Estimated by a model fitted to DFT

At the ML-r²SCAN+rVV10 level, H-phase Ti2AlN(10-10) deposited on tetragonal Ta3B2(110) shows a work of interfacial separation of 2.69 J/m2.

According to ML-r²SCAN+rVV10, hexagonal Yb3Si5(10-11) deposited on cubic Mo3Ga(110) has a work of interfacial separation of 3.77 J/m2.

At the ML-r²SCAN+rVV10 level, TiSi2(010) [Fddd] deposited on tetragonal Ni2B(110) shows a work of interfacial separation of 4.33 J/m2.

According to ML-r²SCAN+rVV10, Pm-3m ThRh3(111) on P6422 TaSi2(0001) has a work of interfacial separation of 4.34 J/m2.

At the ML-r²SCAN+rVV10 level, bct In(001) deposited on orthorhombic P2O5(100) (remark: this method failed a lab check: work of separation) shows a work of interfacial separation of 0.24 J/m2.

At the ML-r²SCAN+rVV10 level, face-centered cubic Pd(110) deposited on hexagonal Ru(10-10) shows a work of interfacial separation of 4.13 J/m2.

According to ML-r²SCAN+rVV10, Pm-3m HoTl(100) on Im-3 IrP3(100) (remark: this method failed a lab check: work of separation) has a work of interfacial separation of 3.71 J/m2.

According to ML-r²SCAN+rVV10, cubic CsH(100) deposited on trigonal SnS2(0001) has a work of interfacial separation of 0.34 J/m2.

At the ML-r²SCAN+rVV10 level, Pm-3m ScPd3(111) on P21/c MoO2(10-1) shows a work of interfacial separation of 2.16 J/m2.

According to ML-r²SCAN+rVV10, tetragonal Ir3Si(001) deposited on cubic BN(110) (remark: this method failed a lab check: work of separation) has a work of interfacial separation of 2.2 J/m2.

At the ML-r²SCAN+rVV10 level, trigonal Ta2C(0001) deposited on hexagonal Ho(0001) shows a work of interfacial separation of 3.57 J/m2.

At the ML-r²SCAN+rVV10 level, P4132 Nb3Al2C(110) on Fd-3m Ge(110) (remark: this method failed a lab check: work of separation) shows a work of interfacial separation of 2.73 J/m2.

According to ML-r²SCAN+rVV10, hexagonal Nd(0001) deposited on oP10-CrB4(001) has a work of interfacial separation of 3.36 J/m2.

At the ML-r²SCAN+rVV10 level, hexagonal Ti2AlC(0001) deposited on monoclinic V2O5(001) (remark: this method failed a lab check: work of separation) shows a work of interfacial separation of 4.85 J/m2.

At the ML-r²SCAN+rVV10 level, tetragonal TaRu(101) deposited on orthorhombic Cr3C2(101) shows a work of interfacial separation of 4.86 J/m2.

At the ML-r²SCAN+rVV10 level, RuAl(110) in contact with Ta2C(0001) (anti-CdI2 structure) (remark: this method has passed no lab check, and failed one on pairs that react) shows a work of separation (WoS) of 5.31 J/m2.

According to ML-r²SCAN+rVV10, B32 LiGa(111) deposited on cubic KCl(100) (remark: this method failed a lab check: work of separation) has a work of interfacial separation of 0.28 J/m2.

At the ML-r²SCAN+rVV10 level, hexagonal ZnO(10-10) deposited on β-Mg2Si(111) shows a work of interfacial separation of 1.66 J/m2.

According to ML-r²SCAN+rVV10, Aem2 Ta3S2(010) on P6/mmm YSi2(10-11) has a work of interfacial separation of 0.57 J/m2.

According to ML-r²SCAN+rVV10, tetragonal NbP(001) deposited on MoSi2-type OsAl2(001) (remark: this method failed a lab check: work of separation) has a work of interfacial separation of 3.63 J/m2.

According to ML-r²SCAN+rVV10, D019 Ti3Al(10-10) deposited on cubic Rb2S(111) (remark: this method failed a lab check: work of separation) has a work of interfacial separation of 1.06 J/m2.

At the ML-r²SCAN+rVV10 level, hexagonal Sc5Ge3(10-10) deposited on orthorhombic Pt3Ge2(001) shows a work of interfacial separation of 3.41 J/m2.

According to ML-r²SCAN+rVV10, Ag(111) in contact with NbN(001) (rock salt structure) (remark: this method has passed no lab check, and failed one on pairs that react) has a work of separation (WoS) of 1.63 J/m2.

According to ML-r²SCAN+rVV10, F-43m GaSb(111)A on Pnma ThSe2(001) has a work of interfacial separation of 0.94 J/m2.

According to ML-r²SCAN+rVV10, tetragonal NbP(103) deposited on H-phase Ti2AlN(10-10) has a work of interfacial separation of 2.09 J/m2.

According to ML-r²SCAN+rVV10, B2 TbZn(110) deposited on rhombohedral FeBO3(0001) (remark: this method failed a lab check: work of separation) has a work of interfacial separation of 2.72 J/m2.

According to ML-r²SCAN+rVV10, C2/m CuNbO3(110) on Fm-3m SnTe(110) has a work of interfacial separation of 0.57 J/m2.

According to ML-r²SCAN+rVV10, P-62m Pd2Si(10-10) on I4/mcm Co2B(110) has a work of interfacial separation of 4.23 J/m2.

According to ML-r²SCAN+rVV10, cubic V3Ge(110) deposited on hexagonal Ta2GaC(0001) has a work of interfacial separation of 5.02 J/m2.

According to ML-r²SCAN+rVV10, P4/mmm PdHg(101) on P6/mmm NbAu2(10-11) has a work of interfacial separation of 2.57 J/m2.

According to ML-r²SCAN+rVV10, face-centered cubic Au(110) deposited on cubic Rb2O(111) (remark: this method failed a lab check: work of separation) has a work of interfacial separation of 0.75 J/m2.

According to ML-r²SCAN+rVV10, R-3m NaHF2(01-12) on Pm-3m CsPbBr3(110) has a work of interfacial separation of 0.28 J/m2.